vanadium indium iron hydride (V3InFe6H4) (No. 3), (101) facet / ML-r2SCAN meta-GGA / adsorption energy of H by r2SCAN -0.73 eV